Sb$_{3}$TeS$_{2}$ (Immm)
functional: ML-r2SCAN+rVV10
absorption cross section per particle volume (C$_{abs}$/V) for a small sphere immersed in water, 700 to 1350 nm: 3.03 μm²/μm³

AlSrS$_{3}$ (P$\bar{1}$)
functional: ML-r2SCAN shifted to the HSE06 gap
birefringence at 589 nm: 0.198

Pd$_{12}$ZrSr$_{3}$ (P4/mmm)
functional: ML-DFT-r2SCAN
reflectivity for light of wavelength 450 nm: 49.0 %

HfSiS(001)/Sr$_{2}$ZnN$_{2}$(001) junction
functional: ML-r2SCAN+rVV10
interface dipole barrier: 2.77 eV

amorphous Co$_{8}$YB alloy
functional: ML-DFT-r2SCAN
remark: a learned potential made the glass
⟨CN⟩: 12.0

FeCo4Ni3 (P-6m2)
functional: ML-DFT-r2SCAN
imaginary part of the interband dielectric function at 1.5 eV: 34.3

CsBa$_{2}$O$_{3}$F (P4/nmm)
functional: ML-r2SCAN+U
volumetric mass density: 5.32 g/cm³

C$_{3}$H$_{12}$Li$_{2}$N$_{6}$O$_{7}$S (C2/c)
functional: ML-r2SCAN+SOC
spin-splitting coefficient α for conduction electrons: 0.0000 eV Å

AlMn$_{2}$AgSe$_{4}$ (I$\bar{4}$2m)
functional: ML-r2SCAN+rVV10 and HSE06
highest figure of merit for piezoelectric energy harvesting: 0.63 GPa

Pd$_{2}$Ag$_{3}$Ga$_{4}$ (C2/m)
functional: ML-DFT-r2SCAN
average interband ε₂ between 800 and 2500 nm: 51.3

Zn2SiO4 (I-42d)
functional: ML-DFT-r2SCAN
reflectance R (hν < E$_{g}$): 0.079

Ag2As2Mg3O (C2), at 300 K
functional: ML-r2SCAN+rVV10
median free path ℓ of the phonons that carry heat: 4.3 nm